Estimated by a model fitted to DFT

We ran ML-HSE06 on the 1NN complex of substitutional Mg on the Ga site with As on the O sublattice in β-Ga2O3 and found that its energy released by the reaction As_O(-1) + Mg_Ga(-1) → As_O–Mg_Ga(-2) is -0.76 eV.
When a carbon interstitial paired with interstitial hydrogen in anatase TiO2 (I41/amd) is calculated with surrogate HSE06, the binding energy in the neutral charge state is 0.73 eV.
When the Ta_In-V_In complex in bixbyite In2O3 (Ia-3) is calculated with estimated HSE06, the energy released by the reaction Ta_In(+2) + v_In(-3) → Ta_In–v_In(-1) is 2.79 eV.
We ran ML-predicted HSE06 on interstitial Co next to the P-on-Si substitution in diamond cubic Si (Fd-3m) and found that its binding energy for P_Si(+1) + Co_i(0) → P_Si–Co_i(+1) is -0.05 eV.
When Ti occupying one Sn site immediately neighbouring K at a site normally held by Sn in rutile SnO2 is calculated with ML-estimated HSE06, the energy released by the reaction K_Sn(-1) + Ti_Sn(0) → K_Sn–Ti_Sn(-1) is 1.03 eV.
We ran ML-estimated HSE06 on a vacancy of Hf next to interstitial N in baddeleyite-type HfO2 and found that its energy released by the reaction v_Hf(-4) + N_i(-3) → v_Hf–N_i(-7) is -1.14 eV.
When a F atom at an interstitial site next to interstitial N in c-BN is calculated with estimated HSE06, the energy released by the reaction F_i(-1) + N_i(0) → F_i–N_i(-1) is 0.99 eV.
When the Fe_Ga-Mo_Ga complex in hexagonal GaN is calculated with surrogate HSE06, the binding energy with the Fermi level at mid-gap is 0.18 eV.
We ran estimated HSE06 on Zr substituting for Al as a nearest neighbour of an extra Cu atom between lattice sites in α-Al2O3 and found that its binding energy for all-neutral constituents is 2.14 eV.
When a complex of Sn on the In sublattice and one Ga atom in place of a host As atom at nearest-neighbour separation in CuAu-I ordered InGaAs2 (an ordered alloy) is calculated with ML-estimated HSE06, the association energy for Ga_As(-2) + Sn_In(+1) → Ga_As–Sn_In(-1) is 1.03 eV.
We ran ML-predicted HSE06 on the 1NN complex of a single Li interstitial with substitutional Se on the Si site in SiGe, ordered as zinc blende (the real alloy is random) and found that its binding energy of the pair in charge state +1 is 0.38 eV.
When F substituting for O next to Cu substituting for Ti in antiferrodistortive SrTiO3 is calculated with ML-HSE06, the stabilization energy of the pair in Cu_Ti(0) + F_O(+1) → Cu_Ti–F_O(+1) is 0.3 eV.
We ran surrogate HSE06 on a complex of an extra, interstitial Cu atom and a Li atom at an interstitial site in wurtzite ZnO and found that its binding energy (positive if they attract) (between neutral defects) is -0.27 eV.
When substitutional Mg on the B site adjacent to the Sc_B substitutional defect in zinc-blende BAs is calculated with ML-predicted HSE06, the charge-conserving binding energy for Mg_B(-1) + Sc_B(0) + h⁺ → Mg_B–Sc_B(0) is 0.21 eV.
We ran estimated HSE06 on Si on N's site next to interstitial Na in β-Si3N4 and found that its binding energy (positive if they attract) (Fermi level at the valence band's top) is -0.78 eV.
When the S_O-F_i pair in monoclinic ZrO2 (P21/c) is calculated with surrogate HSE06, the stabilization energy of the pair in S_O(+6) + F_i(0) → S_O–F_i(+6) is 1.59 eV.
We ran estimated HSE06 on a nearest-neighbor pair of N substituting for O and Cl at an O site in quartz-type GeO2 and found that its energy released by the reaction Cl_O(+1) + N_O(+2) → Cl_O–N_O(+3) is -1.14 eV.
We ran ML-HSE06 on the Si_Se substitutional defect next to one Na atom in an interstitial position in bulk 2H-WSe2 and found that its charge-conserving binding energy for Si_Se(-2) + Na_i(+1) → Si_Se–Na_i(-1) is 0.98 eV.
When N on O's site next to Ta on Si's site in Si2N2O (Cmc21) is calculated with surrogate HSE06, the binding energy for N_O(-1) + Ta_Si(+1) → N_O–Ta_Si(0) is 1.43 eV.
When a nitrogen interstitial beside silver replacing a silicon atom in 4H-SiC is calculated with estimated HSE06, the binding energy in the neutral charge state is 1.86 eV.
We ran ML-predicted HSE06 on interstitial Na next to interstitial Na in Hf0.5Zr0.5O2 in hafnia's polar orthorhombic form, with Hf and Zr in alternate (001) planes and found that its charge-conserving binding energy for Na_i(-1) + Na_i(+1) → Na_i–Na_i(0) is 0.48 eV.
When La on Ga's site next to Sr on Ga's site in zinc-blende GaAs (F-43m) is calculated with ML-HSE06, the complex binding energy for total charge +1 is 0.2 eV.
We ran estimated HSE06 on Ca on Si's site next to Ge on Si's site in α-quartz SiO2 and found that its fixed-charge binding energy for Ca_Si(0) + Ge_Si(0) → Ca_Si–Ge_Si(0) is 0.44 eV.
We ran ML-estimated HSE06 on Ge substituting for Ca paired with an extra, interstitial Co atom in fluorite CaF2 and found that its binding energy with pair and constituents neutral is 1.44 eV.